# Values estimated by a neural network for real and hypothetical materials (not first-principles results)

compound & method & dens. [g/cm3] \\
\hline
amorphous Si64Sc29Y7 oxynitride with 6% N & an ML model of a learned potential & 2.9 \\
melt-quenched amorphous Si-Al-Ta-O (cation ratio Si:Al:Ta = 92:5:3) & an ML model of a learned potential & 2.3 \\
melt-quenched amorphous Te-Sb-Ge-Ga (21 at.% Sb, 10 at.% Ge and 5 at.% Ga, balance Te) & an ML model of a learned potential & 5.8 \\
amorphous As20Se74Ga6 & an ML model of a learned potential & 4.3 \\
amorphous Ta45Te39Mg16 oxynitride with 38% N & an ML model of a learned potential & 6.0 \\
melt-quenched amorphous S-As-Ge-Ga (18 at.% As, 10 at.% Ge and 6 at.% Ga, balance S) & an ML model of a learned potential & 2.8 \\
melt-quenched amorphous S-Si-Se (26 at.% Si and 18 at.% Se, balance S) & an ML model of a learned potential & 2.0 \\
amorphous Ge26S74 & an ML model of a learned potential & 2.3 \\
melt-quenched amorphous TeYScON (18.2 at.% Te, 18.2 at.% Y, 3.2 at.% Sc, 44.1 at.% O and 16.3 at.% N) & an ML model of a learned potential & 5.0 \\
melt-quenched amorphous Si-Ta-O (cation ratio Si:Ta = 79:21) & an ML model of a learned potential & 3.2 \\
melt-quenched amorphous As$_3$S$_2$ & an ML model of a learned potential & 3.5 \\
amorphous Sb23Te77 & an ML model of a learned potential & 6.1 \\
melt-quenched amorphous magnesium aluminum scandium oxide (Mg$_{0.38}$Al$_{0.34}$Sc$_{0.28}$O$_{1.31}$) & an ML model of a learned potential & 3.2 \\
melt-quenched amorphous TaTeAlON (18.2 at.% Ta, 11.8 at.% Te, 1.9 at.% Al, 59.9 at.% O and 8.2 at.% N) & an ML model of a learned potential & 5.8 \\
amorphous Ge22Sb15Se63 & an ML model of a learned potential & 4.5 \\
amorphous La44Si30Al26 oxide & an ML model of a learned potential & 4.5 \\
melt-quenched amorphous TaSiON (17.4 at.% Ta, 16.7 at.% Si, 43.5 at.% O and 22.4 at.% N) & an ML model of a learned potential & 5.3 \\
melt-quenched amorphous aluminum magnesium silicon oxide (Al$_{0.48}$Mg$_{0.41}$Si$_{0.11}$O$_{1.35}$) & an ML model of a learned potential & 2.8 \\
amorphous Sb59Sc23La18 oxide & an ML model of a learned potential & 4.8 \\
melt-quenched amorphous aluminum silicon yttrium oxide (Al$_{0.48}$Si$_{0.28}$Y$_{0.24}$O$_{1.64}$) & an ML model of a learned potential & 3.3 \\
melt-quenched amorphous S-Sb (11 at.% Sb, balance S) & an ML model of a learned potential & 2.5 \\
amorphous Si48La35Mg17 oxide & an ML model of a learned potential & 4.1 \\
amorphous Ga23As14S63 & an ML model of a learned potential & 3.1 \\
amorphous Si55Mg38Ta7 oxynitride with 25% N & an ML model of a learned potential & 3.2 \\
melt-quenched amorphous As-Ge-Mg-Ga (9 at.% Ge, 6 at.% Mg and 6 at.% Ga, balance As) & an ML model of a learned potential & 4.5 \\
melt-quenched amorphous SiAlON (33.2 at.% Si, 4.1 at.% Al, 42.6 at.% O and 20 at.% N) & an ML model of a learned potential & 2.6 \\
amorphous Y65Ga35 oxynitride with 14% N & an ML model of a learned potential & 4.8 \\
melt-quenched amorphous Se-S-Ge-Ga (28 at.% S, 22 at.% Ge and 7 at.% Ga, balance Se) & an ML model of a learned potential & 3.5 \\
melt-quenched amorphous SiScON (30.5 at.% Si, 4.2 at.% Sc, 61.4 at.% O and 3.9 at.% N) & an ML model of a learned potential & 2.4 \\
melt-quenched amorphous Ge-Sc-O (cation ratio Ge:Sc = 77:23) & an ML model of a learned potential & 3.5 \\
melt-quenched amorphous S-Ge-Sb (20 at.% Ge and 16 at.% Sb, balance S) & an ML model of a learned potential & 3.1 \\
melt-quenched amorphous Se-Sb-Si-Ge (19 at.% Sb, 11 at.% Si and 7 at.% Ge, balance Se) & an ML model of a learned potential & 4.3 \\